These calculated values have been blurred a little, so none is exact

{"formula": "w-AlN", "case": "complex of Hf substituting for Al and a Mg_Al substitution", "xc": "approximate HSE06", "binding energy associated with Hf_Al(+1) + Mg_Al(-1) → Hf_Al–Mg_Al(0) [eV]": 0.77}
{"formula": "quartz-type GeO2", "case": "F atom occupying an O site next to a H atom at an interstitial site", "xc": "approximate HSE06", "neutral binding energy [eV]": 2.69}
{"formula": "monoclinic HfO2", "sg": "P21/c", "case": "Nb_Hf substitutional defect as a nearest neighbour of S occupying one O site", "xc": "approximate HSE06", "remark": "a level of Nb_Hf–S_O may be missing", "binding energy, neutral complex from neutral partners [eV]": -0.17}
{"formula": "sphalerite (ZnS)", "case": "Cl_S-V_S pair", "xc": "approximate HSE06", "remark": "the host may rearrange around Cl_S–v_S(-1)", "complex binding energy for total charge -1 [eV]": 0.62}
{"formula": "quartz (SiO2)", "sg": "P3221", "case": "P on Si's site next to interstitial H", "xc": "approximate HSE06", "remark": "the host may rearrange around P_Si–H_i(-2)", "binding energy (Fermi level at the conduction band's bottom) [eV]": -0.2}
{"formula": "bixbyite In2O3", "sg": "Ia-3", "case": "Al on In's site next to Ga on In's site", "xc": "approximate HSE06", "binding energy (positive if they attract) (Al_In(0) + Ga_In(0) → Al_In–Ga_In(0)) [eV]": -0.25}
{"formula": "Hf0.5Zr0.5O2 in hafnia's polar orthorhombic form, with Hf and Zr in alternate (001) planes", "case": "C on O's site next to Ga on Hf's site", "xc": "approximate HSE06", "pair binding energy at total charge -3 [eV]": 0.7}
{"formula": "hexagonal La2O3", "case": "Sr at a site normally held by La and the N-on-O substitution on neighbouring sites", "xc": "approximate HSE06", "energy lowering upon pairing, N_O(0) + Sr_La(-1) → N_O–Sr_La(-1) [eV]": 0.11}
{"formula": "alpha-Al2O3", "case": "nearest-neighbour configuration of Ga at a site normally held by Al and the Ca-on-Al substitution", "xc": "approximate HSE06", "remark": "some electrons of Ca_Al–Ga_Al(-3) may be the host's own; some electrons of Ga_Al(-2) may be the host's own", "equilibrium binding energy at the conduction band's bottom [eV]": -0.62}
{"formula": "zinc-blende GaP", "case": "Zn at a site normally held by Ga and the O-on-P substitution on neighbouring sites", "xc": "approximate HSE06", "energy released by the reaction O_P(+1) + Zn_Ga(-1) → O_P–Zn_Ga(0) [eV]": 1.11}
{"formula": "diamond cubic Si", "sg": "Fd-3m", "case": "Pt replacing a Si atom paired with an extra, interstitial O atom", "xc": "approximate HSE06", "binding energy in the neutral charge state [eV]": 0.58}
{"formula": "zinc-blende GaAs", "case": "Be on Ga's site next to Sn on Ga's site", "xc": "approximate HSE06", "fixed-charge binding energy for Be_Ga(-1) + Sn_Ga(+1) → Be_Ga–Sn_Ga(0) [eV]": 0.3}
{"formula": "rutile SnO2", "case": "nearest-neighbor pair of a Zn_Sn substitution and substitutional Zn on the Sn sublattice", "xc": "approximate HSE06", "remark": "Zn_Sn–Zn_Sn(-4) may not be converged", "complex binding energy with E_F at the conduction band's bottom [eV]": -1.49}
{"formula": "beta-Si3N4", "case": "C atom occupying a Si site paired with a Ti atom occupying a Si site", "xc": "approximate HSE06", "remark": "some electrons of C_Si–Ti_Si(-4) may be the host's own; C_Si–Ti_Si(-4) may not be converged", "energy released by the reaction C_Si(-2) + Ti_Si(-2) → C_Si–Ti_Si(-4) [eV]": 0.03}
{"formula": "diamond", "case": "sulfur atom occupying a carbon site beside sulfur on the carbon site", "xc": "approximate HSE06", "binding energy (positive if they attract) (S_C(0) + S_C(0) → S_C–S_C(0)) [eV]": 1.52}
{"formula": "InGaZnO4", "sg": "P2/m", "case": "Hf substituting for In and a single Ga vacancy on neighbouring sites, an ordered alloy", "xc": "approximate HSE06", "remark": "Hf_In–v_Ga can rearrange into a lower defect; v_Ga can rearrange into a lower defect", "binding energy for Hf_In(+1) + v_Ga(-3) → Hf_In–v_Ga(-2) [eV]": 0.81}